Properties predicted by machine learning for real and hypothetical materials (not first-principles results).

We ran ML-r²SCAN on tetragonal PdPtTi [I4mm, #107] and found that its imaginary part of the interband dielectric function at 1 eV is 24.9.
We ran ML-r²SCAN on tetragonal Co2CuN2 [I4/mmm, #139] and found that its imaginary part of the interband dielectric function at 1 eV is 25.1.
When tetragonal AuNb4Si7 [I-4m2, #119] is calculated with ML-r²SCAN, the imaginary part of the interband dielectric function at 1 eV is 23.4.
When tetragonal PtSr8 [I4/mmm, #139] is calculated with ML-r²SCAN, the imaginary part of the interband dielectric function at 1 eV is 25.0.
We ran ML-r²SCAN on tetragonal Ca4Hg2N [I4/mmm, #139] and found that its imaginary part of the interband dielectric function at 1 eV is 12.6.
When CaNiRh2C [P4/mmm] is calculated with ML-r²SCAN, the imaginary part of the interband dielectric function at 1 eV is 37.8.
We ran ML-r²SCAN on tetragonal AuCu5Zn4 [P4/mmm, #123] and found that its imaginary part of the interband dielectric function at 1 eV is 11.2.
We ran ML-r²SCAN on tetragonal GaHfRh2 [P4/mmm, #123] and found that its imaginary part of the interband dielectric function at 1 eV is 16.4.
We ran ML-r²SCAN on GaAl2Cu [P4/mmm] and found that its imaginary part of the interband dielectric function at 1 eV is 48.9.
We ran ML-r²SCAN on orthorhombic AgGa4La2Ti3 [Pmmn, #59] and found that its imaginary part of the interband dielectric function at 1 eV is 34.6.
When orthorhombic Si2TaZr [Amm2, #38] is calculated with ML-r²SCAN, the imaginary part of the interband dielectric function at 1 eV is 30.7.
When tetragonal HfNi5Sb [P4/mmm, #123] is calculated with ML-r²SCAN, the imaginary part of the interband dielectric function at 1 eV is 44.3.
When tetragonal MgPPt5 [P4/mmm, #123] is calculated with ML-r²SCAN, the imaginary part of the interband dielectric function at 1 eV is 29.4.
We ran ML-r²SCAN on monoclinic Au8CaPd2 [C2/m, #12] and found that its imaginary part of the interband dielectric function at 1 eV is 24.7.
We ran ML-r²SCAN on tetragonal Cu3La4P8 [P-4m2, #115] and found that its imaginary part of the interband dielectric function at 1 eV is 10.4.
We ran ML-r²SCAN on cubic Au2BiSc6Y [Fm-3m, #225] and found that its imaginary part of the interband dielectric function at 1 eV is 29.3.
We ran ML-r²SCAN on MgIn6Ga [P4/mmm] and found that its imaginary part of the interband dielectric function at 1 eV is 79.
We ran ML-r²SCAN on rhombohedral As3Hf8PSe6Y8 [R-3m, #166] and found that its imaginary part of the interband dielectric function at 1 eV is 23.1.
We ran ML-r²SCAN on tetragonal As2NbTi2 [P4/mbm, #127] and found that its imaginary part of the interband dielectric function at 1 eV is 39.9.
When monoclinic Ga12Mg27Ru4Th4 [P2/m, #10] is calculated with ML-r²SCAN, the imaginary part of the interband dielectric function at 1 eV is 46.9.
When Zn6CoCu3Ni5Pt4 [P-3m1] is calculated with ML-r²SCAN, the imaginary part of the interband dielectric function at 1 eV is 44.3.
When monoclinic Au4Ca3Cu2 [C2/m, #12] is calculated with ML-r²SCAN, the imaginary part of the interband dielectric function at 1 eV is 12.8.
We ran ML-r²SCAN on orthorhombic Al4RuSc5 [Pmmm, #47] and found that its imaginary part of the interband dielectric function at 1 eV is 24.3.
When TiCr3Fe6Ni6 [P4/mmm] is calculated with ML-r²SCAN, the imaginary part of the interband dielectric function at 1 eV is 43.3.